- Fe(110)/Bi₂O₂Se(103) contact: ML-r2SCAN+rVV10 with HSE06 band edges (remark: this method failed a lab check) Ec − EF at the interface -0.5 eV
- amorphous Ge23Si19Sb24Se34: ML-r2SCAN+D3 (remark: a learned potential made the glass) estimated Eg excluding tail states 1.3 eV
- (111̄) monoclinic scandium tantalate surface (space group P2/c): ML-DFT (r2SCAN) E_vac − E_VBM 7.3 eV
- (011̄2) trigonal FrBe₂AlSe₄ surface (space group P3₁21): ML-DFT (r2SCAN) surface energy γ 0.3 J m-2
- (110) tetragonal Ba₄InO₅ surface (space group I4/m): ML-DFT (r2SCAN) vacuum work function 2.1 eV
- YP(100)/GeS(001) contact: ML-r2SCAN+rVV10 with HSE06 band edges (remark: this method failed a lab check) Ec − EF at the interface 1.1 eV
- (101̄7) rhombohedral Zn₂Ir₃Si surface (space group R3̄m): ML-DFT (r2SCAN) vacuum work function 4.8 eV
- triclinic CaLa₅F₁₇ (space group P1): ML-DFT (r2SCAN) hole effective mass 8 m_e